Estimates from a network trained on simulations for real and hypothetical materials

- orthorhombic Ir2 Pd2 Rh2 Sn3 (space group Pmmm, orthorhombic): ML-r²SCAN ħω_p 3.19 eV
- Sc14MnRh (space group P-6m2): ML-r²SCAN ħω_p 1.64 eV
- LiNi4Ge2 (space group P42/mnm): ML-r²SCAN ħω_p 3.75 eV
- monoclinic La2 N3 Ti1 (space group C2/c, monoclinic): ML-r²SCAN ħω_p 1.90 eV
- tetragonal Au1 Sb2 Sc2 (space group P4/mbm, tetragonal): ML-r²SCAN ħω_p 2.96 eV
- HfMn2Cr2Ge2C (space group P4/nmm): ML-r²SCAN ħω_p 2.04 eV
- tetragonal Ba1 Cu5 P2 Zn1 (space group P4/mmm, tetragonal): ML-r²SCAN ħω_p 4.49 eV
- hexagonal Fe1 Ni3 Pd4 (space group P-6m2, hexagonal): ML-r²SCAN ħω_p 5.72 eV
- rhombohedral Ag30 Al7 Au4 Ca8 Cd14 Sn1 (space group R3m, rhombohedral): ML-r²SCAN ħω_p 4.12 eV
- orthorhombic Cd2 Sr1 (space group Imma, orthorhombic): ML-r²SCAN ħω_p 3.85 eV
- orthorhombic Ag14 Al1 Sn1 (space group Amm2, orthorhombic): ML-r²SCAN ħω_p 6.08 eV
- Cr4C3N (space group Pmm2): ML-r²SCAN ħω_p 3.61 eV